Estimates, from a fitted model

Columns: ML-estimated fundamental gap [eV]; ML-estimated static dielectric constant; ML-estimated Debye temperature θ_D [K]; ML-estimated bulk modulus B [gigapascals]; ML-estimated thermal conductivity κ [W/(m K)]
CuSb0.16Bi0.84S2: 1.01 28.4 226 51 0.54
CeAgSe2: 1.45 18.3 203 59 0.97
GaBiCl6: 3.47 7.6 158 14 0.63
Zr0.02Ge1.98S3: 2.21 10.3 222 20 2.41
RbYEuS3: 2.27 11.0 253 44 1.82
CsTl0.9Cl2.55Br0.45: 2.44 10.6 123 14 0.398
RbSbSe2O7: 4.29 9.7 264 30 1.81
TbH2.98F0.02: 2.52 16.7 426 80 5.4
Sr3Si2O5F4 (I4/mmm): 7.34 8.4 419 77 1.95
K1.8Na0.2MgSiO4: 6.16 7.7 459 64 1.63
Ca3CdNb2O9: 3.82 32.6 471 140 1.84
Ge0.94Sn0.06O2: 4.49 10.8 523 110 20.3
WS0.95Se1.05: 1.78 11.9 250 57 38.8
LaTlGeS4: 2.72 16.7 209 32 0.79
monoclinic Na2In1.6Nd0.4GeSe6 (Cc, No. 9): 2.39 10.1 175 23 0.69
TaHgN2: 1.31 34.7 243 150 9.1
Tb0.18Bi0.82VO4: 2.65 30.8 320 80 1.48
Fe(ClO3)3: 3.00 6.4 266 23 2.47
SrCu1.9Ag0.1GeS4: 2.46 10.5 311 65 0.86
Li5.1Na0.9CuTe2O10: 2.73 9.8 492 90 2.74
YbBr0.9Cl0.1O: 3.32 11.3 227 47 2.97
rhombohedral SnP2O6 (R3, No. 146): 5.07 10.0 324 30 2.68
Ge0.2Sn0.8Se: 0.90 33.0 189 34 0.83
Cs2ZnSe2: 3.50 8.0 140 19 0.72